Estimates, from a fitted model

# ML-estimated band gap [electronvolts]; ML-estimated bulk modulus [gigapascals]; ML-estimated Vickers hardness H_V [GPa]
Nb2Tl2.95Cs0.05AgSe12 | 1.03 26.5 1.28
PrRb3Br6 | 4.99 13.2 0.386
SbS0.94Se0.06Cl | 2.16 24.3 0.72
Zn2AsN3 | 2.85 165 11.3
LuErTe3 | 0.87 43.3 1.82
Cu2ZnSnS0.7Se3.3 | 1.12 63 2.60
Sc0.4Sm0.6I3 | 2.56 15.0 0.98
MnKS3Sb | 1.82 24.1 0.95
TlLuTe2 | 0.98 34.1 1.37
EuAs4S7 | 1.54 27.5 1.28
Zn0.25Co0.75Cr2O4 | 2.79 209 13.3
CdCo2As6H4S14 | 1.96 22.0 1.24
K2SbCdHS4 | 2.67 18.3 1.16
MnSrH9 | 2.68 32.3 2.29
Bi3.2Gd0.8Cl3IO4 | 2.26 45.6 1.72
Sr2LiO2Cu2Se2 | 2.01 63 3.28
Ta3CsS2O12 | 3.94 60 5.6
Cd3Mg2SrSe6 | 2.48 48.0 1.51
CsCaI3 | 5.16 13.1 0.52
Ag7GeIO5 | 1.42 69 1.79
NaTa0.83Nb0.17O3 | 3.76 144 7.7
Mn3FeNb0.4As1.6O9 | 2.58 107 5.5
SbPbS2Br | 1.77 32.1 0.67
Sr6Ge6H12O24 | 5.37 67 3.60
Sr3Er2P4S16 | 3.14 38.1 2.48
Mn2Y2S2O3 | 1.91 92 4.51
In2LaP3O12 | 4.83 90 6.5
YTiAsO6 | 3.60 150 7.8
P0.9958Se0.0042 | 0.53 24.7 3.68
Zn1.85Cu0.15MnFeO5 | 1.87 163 7.3
Na2Ru3O7 (space group P21/m) | 0.38 91 6.2
Zn2CsF3 | 4.68 35.3 2.41